Cs3NiCl7 [P4/mbm] / ML-r2SCAN+U+rVV10 shifted to the HSE06 gap / estimated absorption onset relative to the band gap 0.109 eV
Cs5Li3Ti2S8 [C2/c] / ML-r2SCAN shifted to the HSE06 gap / estimated absorption onset relative to the band gap 0.097 eV
Rb3TeO2F5 [I41/a] / ML-r2SCAN shifted to the HSE06 gap / estimated absorption onset relative to the band gap 0.492 eV
KBiMgCl6 [P312] / ML-r2SCAN shifted to the HSE06 gap with spin–orbit coupling / estimated absorption onset relative to the band gap 0.011 eV
CuSeO4 [P21/c] / ML-r2SCAN shifted to the HSE06 gap / estimated absorption onset relative to the band gap 0.075 eV
KCd2In2Cl7 [R-3m] / ML-r2SCAN+rVV10 shifted to the HSE06 gap / estimated absorption onset relative to the band gap 0.210 eV
RbLi3FeH6 [R-3m] / ML-r2SCAN shifted to the HSE06 gap / estimated absorption onset relative to the band gap 0.306 eV